Estimated by a model fitted to DFT

α-Al2O3, Sn on the Al sublattice adjacent to a single F atom replacing O by surrogate HSE06 => binding energy for E_F pinned at the conduction band's bottom 2.16 eV
wurtzite ZnO, Br on O's site next to a vacancy of Zn by ML-estimated HSE06 => binding energy (positive if they attract) (Br_O(+1) + v_Zn(-2) → Br_O–v_Zn(-1)) 2.22 eV
Cu2O [Pn-3m], vacancy on the Cu sublattice directly beside a single Si atom replacing Cu by ML-estimated HSE06 => energy released by the reaction Si_Cu(+1) + v_Cu(-1) → Si_Cu–v_Cu(0) 0.88 eV
4H-SiC, interstitially diffusing Ta in the +3 charge state by estimated r2SCAN => rate-limiting migration barrier 2.2 eV